{"formula": "hexagonal Ba3Mg2Ti20N30", "sg": "#173", "xc": "ML-r2SCAN shifted to the HSE06 gap", "photovoltaic efficiency limit of a 0.5 μm film from direct optical transitions [%]": 18}
{"formula": "hexagonal KRbBe2Co2H12", "sg": "#186", "xc": "ML-r2SCAN shifted to the HSE06 gap", "photovoltaic efficiency limit of a 0.5 μm film from direct optical transitions [%]": 0}
{"formula": "triclinic C20H32BaN4Te6S2", "sg": "#1", "xc": "ML-r2SCAN+rVV10 shifted to the HSE06 gap", "photovoltaic efficiency limit of a 0.5 μm film from direct optical transitions [%]": 18}
{"formula": "MnSnS3", "sg": "Pnma", "xc": "ML-r2SCAN+rVV10 shifted to the HSE06 gap", "photovoltaic efficiency limit of a 0.5 μm film from direct optical transitions [%]": 17}
{"formula": "monoclinic C12H13Cl2OP", "sg": "#9", "xc": "ML-r2SCAN+rVV10 shifted to the HSE06 gap", "photovoltaic efficiency limit of a 0.5 μm film from direct optical transitions [%]": 0}
{"formula": "monoclinic Cs4K3Br10", "sg": "#8", "xc": "ML-r2SCAN+rVV10 shifted to the HSE06 gap", "photovoltaic efficiency limit of a 0.5 μm film from direct optical transitions [%]": 11}
{"formula": "trigonal K3AlU2O9", "sg": "#164", "xc": "ML-r2SCAN shifted to the HSE06 gap + spin-orbit coupling", "photovoltaic efficiency limit of a 0.5 μm film from direct optical transitions [%]": 1}
{"formula": "orthorhombic K2MgSnSe4", "sg": "#60", "xc": "ML-r2SCAN+rVV10 shifted to the HSE06 gap", "photovoltaic efficiency limit of a 0.5 μm film from direct optical transitions [%]": 6}
{"formula": "monoclinic C7H17Br2VNO4", "sg": "#4", "xc": "ML-r2SCAN+rVV10 shifted to the HSE06 gap", "photovoltaic efficiency limit of a 0.5 μm film from direct optical transitions [%]": 0}
{"formula": "monoclinic Na3UI2Br6", "sg": "#12", "xc": "ML-r2SCAN+U shifted to the HSE06 gap", "photovoltaic efficiency limit of a 0.5 μm film from direct optical transitions [%]": 26}
{"formula": "monoclinic CaMgU2Ti4O16", "sg": "#12", "xc": "ML-r2SCAN shifted to the HSE06 gap", "photovoltaic efficiency limit of a 0.5 μm film from direct optical transitions [%]": 0}
{"formula": "rhombohedral Na4GaRh3O8", "sg": "#166", "xc": "ML-r2SCAN shifted to the HSE06 gap", "photovoltaic efficiency limit of a 0.5 μm film from direct optical transitions [%]": 1}
{"formula": "Li3NbO3", "sg": "P21/c", "xc": "ML-r2SCAN shifted to the HSE06 gap", "photovoltaic efficiency limit of a 0.5 μm film from direct optical transitions [%]": 16}
{"formula": "rhombohedral MgMn2SnO6", "sg": "#146", "xc": "ML-r2SCAN+U shifted to the HSE06 gap", "photovoltaic efficiency limit of a 0.5 μm film from direct optical transitions [%]": 23}
{"formula": "triclinic NiNp3O10", "sg": "#2", "xc": "ML-r2SCAN shifted to the HSE06 gap", "photovoltaic efficiency limit of a 0.5 μm film from direct optical transitions [%]": 3}
{"formula": "monoclinic sodium tetrafluoroantimonate (NaSbF4)", "sg": "#14", "xc": "ML-r2SCAN+rVV10 shifted to the HSE06 gap", "photovoltaic efficiency limit of a 0.5 μm film from direct optical transitions [%]": 0}
{"formula": "MgWV(PO4)2(OH)2", "sg": "P-1", "xc": "ML-r2SCAN+U shifted to the HSE06 gap", "photovoltaic efficiency limit of a 0.5 μm film from direct optical transitions [%]": 6}
{"formula": "orthorhombic Cs3Pa4Br11Cl42", "sg": "#41", "xc": "ML-r2SCAN+rVV10 shifted to the HSE06 gap", "photovoltaic efficiency limit of a 0.5 μm film from direct optical transitions [%]": 2}
{"formula": "monoclinic Ca2WF8", "sg": "#12", "xc": "ML-r2SCAN+U shifted to the HSE06 gap", "photovoltaic efficiency limit of a 0.5 μm film from direct optical transitions [%]": 0}
{"formula": "orthorhombic CaGaH5", "sg": "#62", "xc": "ML-r2SCAN shifted to the HSE06 gap", "photovoltaic efficiency limit of a 0.5 μm film from direct optical transitions [%]": 0}
{"formula": "monoclinic Na3Rb2US6", "sg": "#12", "xc": "ML-r2SCAN shifted to the HSE06 gap", "photovoltaic efficiency limit of a 0.5 μm film from direct optical transitions [%]": 14}
{"formula": "rhombohedral Ba10Ca5Au6O24", "sg": "#148", "xc": "ML-r2SCAN shifted to the HSE06 gap", "photovoltaic efficiency limit of a 0.5 μm film from direct optical transitions [%]": 1}
{"formula": "triclinic K6Na3Ga2Ge4As5", "sg": "#2", "xc": "ML-r2SCAN+rVV10 shifted to the HSE06 gap", "photovoltaic efficiency limit of a 0.5 μm film from direct optical transitions [%]": 27}
{"formula": "Rb2LiYF6", "sg": "Fm-3m", "xc": "ML-r2SCAN shifted to the HSE06 gap", "photovoltaic efficiency limit of a 0.5 μm film from direct optical transitions [%]": 0}
{"formula": "CaAl3O(VO4)3", "sg": "P21/m", "xc": "ML-r2SCAN+U shifted to the HSE06 gap", "photovoltaic efficiency limit of a 0.5 μm film from direct optical transitions [%]": 0}
{"formula": "C3H4N2OS", "sg": "P21/c", "xc": "ML-r2SCAN+rVV10 shifted to the HSE06 gap", "photovoltaic efficiency limit of a 0.5 μm film from direct optical transitions [%]": 0}
{"formula": "tetragonal CsHgBr3", "sg": "#119", "xc": "ML-r2SCAN+rVV10 shifted to the HSE06 gap", "photovoltaic efficiency limit of a 0.5 μm film from direct optical transitions [%]": 10}
{"formula": "monoclinic Fr2TaF6", "sg": "#12", "xc": "ML-r2SCAN shifted to the HSE06 gap", "photovoltaic efficiency limit of a 0.5 μm film from direct optical transitions [%]": 2}
{"formula": "Ra2Sr4Nb4Sb2S14O7", "sg": "P-1", "xc": "ML-r2SCAN shifted to the HSE06 gap", "photovoltaic efficiency limit of a 0.5 μm film from direct optical transitions [%]": 10}
{"formula": "rhombohedral Ba2SbAt", "sg": "#166", "xc": "ML-r2SCAN+rVV10 shifted to the HSE06 gap", "photovoltaic efficiency limit of a 0.5 μm film from direct optical transitions [%]": 29}
{"formula": "monoclinic SrHfNb2Sn4O16", "sg": "#12", "xc": "ML-r2SCAN shifted to the HSE06 gap", "photovoltaic efficiency limit of a 0.5 μm film from direct optical transitions [%]": 0}
{"formula": "triclinic Ti3TaO8", "sg": "#2", "xc": "ML-r2SCAN+U shifted to the HSE06 gap", "photovoltaic efficiency limit of a 0.5 μm film from direct optical transitions [%]": 26}